crystal; symmetry; theory; result
MgTi4B4N3; P-3m1, #164; ML-r2SCAN; mean linear thermal expansion at 300 K 7 ppm/K
CaBeZr2N4; Cmcm, #63; ML-r2SCAN, quasi-harmonic to first order; mean linear thermal expansion at 300 K by r2SCAN 9 10⁻⁶/K
GaZr4Te8; C2/m, #12; ML-r2SCAN, quasi-harmonic to first order; mean linear thermal expansion at 300 K by r2SCAN 18 10⁻⁶/K
BaAgPoF; P4/nmm; ML-r2SCAN; mean linear thermal expansion at 300 K 21 ppm/K
Cu2MnAl; Fm-3m, #225; ML-r2SCAN, quasi-harmonic to first order; mean linear thermal expansion at 300 K by r2SCAN 15 10⁻⁶/K
Ca2SnMoO6; P21/c; ML-r2SCAN; mean linear thermal expansion at 300 K 8 ppm/K
Cr3SbB4; Pmmm; ML-r2SCAN; mean linear thermal expansion at 300 K 9 ppm/K
InSi2Sb; Pc; ML-r2SCAN+rVV10, quasi-harmonic to first order; mean linear thermal expansion at 300 K by r2SCAN 5 10⁻⁶/K
NaTb2PuZrSeS6; P1, #1; ML-r2SCAN; mean linear thermal expansion at 300 K 11 ppm/K
Sc2(SeO4)3; R-3, #148; ML-r2SCAN; mean linear thermal expansion at 300 K 8 ppm/K
alpha-zinc orthovanadate; -; ML-r2SCAN, quasi-harmonic to first order; mean linear thermal expansion at 300 K by r2SCAN 10 10⁻⁶/K
Fe2Ni5Ga; Fmmm, #69; ML-r2SCAN, quasi-harmonic to first order; mean linear thermal expansion at 300 K by r2SCAN 12 10⁻⁶/K
CaNd2Ga2O7; Cmc21; ML-r2SCAN; mean linear thermal expansion at 300 K 9 ppm/K
ZrSb4O12; I4/mmm, #139; ML-r2SCAN, quasi-harmonic to first order; mean linear thermal expansion at 300 K by r2SCAN 3 10⁻⁶/K
Sr2CaHf4Zr8N18; R-3; ML-r2SCAN, quasi-harmonic to first order; mean linear thermal expansion at 300 K by r2SCAN 8 10⁻⁶/K
Th5AuBi2; Pnma, #62; ML-r2SCAN, quasi-harmonic to first order; mean linear thermal expansion at 300 K by r2SCAN 10 10⁻⁶/K